Please note that all values here are machine-learned estimates of the indicated method's results, not actual calculations or measurements. Some random noise has been added.

The ML-predicted DFT-r2SCAN prediction for the interfacial work of separation of Ru(0001) on V-ended VB2(0001) (aluminium diboride type) with Ti at 0.22 monolayer coverage where the two meet (remark: not checked against measurements) is about 4.2 J m-2.
Result for the Ag(001)/WO2(111) (tugarinovite type) boundary decorated with Cr at 1 monolayer coverage (remark: not checked against measurements), ML-predicted DFT-r2SCAN level, relaxed work of adhesion: 1.9 J m-2.
The predicted relaxed work of separation for the RuAl(110)/SrHfO3(001) (orthorhombic perovskite type) interface with Cl impurities at 7.4e14 cm⁻² (remark: not checked against measurements), using ML-predicted DFT-r2SCAN, is about 0.41 J m-2.
The entry for the interface between Ru(0001) and HfO2(001) (tetragonal zirconia structure) containing H at a coverage of 0.83 ML (remark: this method failed a lab check: a work of adhesion's change between two substrates) records the ML-predicted r2SCAN+rVV10 interfacial work of separation (both surfaces relaxed, impurity retained by the one that binds it more strongly) as about 0.4 J m-2.
What does ML-predicted r2SCAN+rVV10 give for the relaxed work of separation of a layer of Al(001) on a substrate of TaSi2(0001) (C40 type) with B at a dose of 5.1e14 cm^-2 sandwiched between them (remark: this method has passed no lab check, and failed one on pairs that react)? 2.80 J m-2.
Evaluating the relaxed separation work for a film of Cr(110) on YAlO3(001) (orthorhombic perovskite type) with 0.83 ML of F at the interface (remark: this method failed a lab check: a work of adhesion's change between two substrates) with ML-predicted r2SCAN+rVV10 gives about 0.9 J m-2.
In the case of an interface holding S at 11.5 atoms per nm² between Ni(001) and Pd-ended PdCoO2(0001) (delafossite type) (remark: this method has passed no lab check, and failed one on pairs that react), the work of separation after relaxation from ML-predicted r2SCAN+rVV10 is 3.3 J m-2.
In ML-predicted DFT-r2SCAN, the film-substrate work of separation (including relaxation, with the impurity remaining on the surface where it is more stable) associated with Cd(0001) on B-ended HfB2(0001) (aluminium diboride type) with 5.9e14 atoms/cm² of Al where the two meet (remark: not checked against measurements) is 1.25 J m-2.
